{"formula": "Y6ZrPdC8", "sg": "P-3m1, trigonal", "xc": "ML-DFT-r2SCAN", "lattice vibrational free energy at 100 K [meV/atom]": 62}
{"formula": "TlLuSe2", "sg": "R-3m, rhombohedral", "xc": "ML-r2SCAN+rVV10", "lattice vibrational free energy at 100 K [meV/atom]": 9}
{"formula": "InGaBN3", "sg": "Cc, monoclinic", "xc": "ML-DFT-r2SCAN", "lattice vibrational free energy at 100 K [meV/atom]": 91}
{"formula": "BiTe2", "sg": "P2_1/c, monoclinic", "xc": "ML-DFT-r2SCAN", "lattice vibrational free energy at 100 K [meV/atom]": 3}
{"formula": "Sc2Pt", "sg": "R-3m, rhombohedral", "xc": "ML-r2SCAN+rVV10", "lattice vibrational free energy at 100 K [meV/atom]": 23}
{"formula": "BiTiS2", "sg": "P2/c, monoclinic", "xc": "ML-r2SCAN+rVV10", "lattice vibrational free energy at 100 K [meV/atom]": 30}
{"formula": "BiInSe", "sg": "C2/m, monoclinic", "xc": "ML-r2SCAN+rVV10", "lattice vibrational free energy at 100 K [meV/atom]": 9}
{"formula": "CuSb3(AsO4)6", "sg": "R3", "xc": "ML-DFT-r2SCAN", "lattice vibrational free energy at 100 K [meV/atom]": 77}
{"formula": "B2Cu2S5", "sg": "Pna21", "xc": "ML-DFT-r2SCAN", "lattice vibrational free energy at 100 K [meV/atom]": 58}
{"formula": "Ca2CrHf4V2Si3O24", "sg": "C2", "xc": "ML-DFT-r2SCAN", "lattice vibrational free energy at 100 K [meV/atom]": 76}
{"formula": "Tl4Ca3F10", "sg": "I4/mmm, tetragonal", "xc": "ML-DFT-r2SCAN", "lattice vibrational free energy at 100 K [meV/atom]": 25}
{"formula": "Ga3Rh5O12", "sg": "C2/c, monoclinic", "xc": "ML-r2SCAN+rVV10", "lattice vibrational free energy at 100 K [meV/atom]": 73}